These calculated values have been blurred a little, so none is exact

fluorite CaF2, Sc_Ca–V_Ca complex, q = -1
functional: approximate HSE06
migration barrier (in all three dimensions): 2.41 eV

AlAs (F-43m), Hf migration by the interstitial mechanism, zinc-blende, charge +1, unpaired electrons: 3
functional: approximate HSE06
remark: If the spin changes on the way, to 1 unpaired electrons, the barrier in r2SCAN could be as low as 1.39 eV
long-range migration barrier (in all three dimensions): 2.35 eV

TaN (P-6m2), Re(Ta) diffusing via V(Ta), WC-type
functional: approximate r2SCAN
diffusion barrier (within the (0 0 1) plane): 3.65 eV

GaP (F-43m), B hopping via vacancies, zinc-blende, on Ga's site, paired with a vacancy of Ga, charge -3
functional: approximate r2SCAN
remark: The lowest form's or the saddle's largest moves, in the smaller cell and then in HSE06, add up to over 0.8 Å, so HSE06's value is less sure
migration barrier (in all three dimensions): 3.15 eV

ZnS (F-43m), migration of interstitial Hf, zinc-blende, charge +4
functional: approximate r2SCAN
remark: In r2SCAN a form with the displaced host atom further from the guest, or the host further rearranged, lies up to 0.3 eV below the lowest compact form
migration barrier (in all three dimensions): 0.53 eV

Si3N4 (P63/m), Au migration by the interstitial mechanism, β-phase, charge +1
functional: approximate HSE06
migration barrier (along [0 0 1]): 0.33 eV

Si (Fd-3m), interstitial F, q = -1, diamond-cubic
functional: approximate r2SCAN
migration energy (in all three dimensions): 0.36 eV

hcp Co, vacancy-assisted Cu on Co sites (with V_Co)
functional: approximate r2SCAN
diffusion barrier (in all three dimensions): 0.72 eV

ZnSe (F-43m), interstitial antimony diffusion, zinc-blende, charge +3
functional: approximate HSE06
migration barrier (in all three dimensions): 0.16 eV

SiC (P63mc), interstitial Zr in charge state +4, 4H
functional: approximate r2SCAN
rate-limiting migration barrier (within the (0 0 1) plane): 2.26 eV

fcc Ni, vacancy-mediated In_Ni (V_Ni partner)
functional: approximate r2SCAN
activation energy for migration (in all three dimensions): 1.21 eV

β-Ga2O3, interstitially diffusing Au in the +1 charge state
functional: approximate r2SCAN
migration energy (along [0 1 0]): 0.36 eV

Y2O3 (Ia-3), P migration by the interstitial mechanism, bixbyite, charge +5
functional: approximate HSE06
remark: r2SCAN's barrier changed by -0.50 eV from the smaller supercell to the larger, so it may not be converged in the cell's size
energy barrier for diffusion (excluding formation) (in all three dimensions): 3.01 eV

SnO (P4/nmm), interstitial Cr atom, q = +1, tetragonal, unpaired electrons: 3
functional: approximate r2SCAN
remark: If the spin changes on the way, to 5 unpaired electrons, the barrier in r2SCAN could be as low as 1.24 eV; If the spin changes on the way, to 5 unpaired electrons, the barrier in HSE06 could be as low as 1.06 eV
rate-limiting migration barrier (within the (0 0 1) plane): 2.16 eV

bulk 2H-MoS2, interstitial Al with charge +1
functional: approximate r2SCAN
rate-limiting migration barrier (within the (0 0 1) plane): 1.95 eV

SnO2 (P42/mnm), Ti_Sn with a neighbouring V_Sn in charge state -4, rutile
functional: approximate r2SCAN
energy barrier for diffusion (excluding formation) (along [0 0 1]): 3.48 eV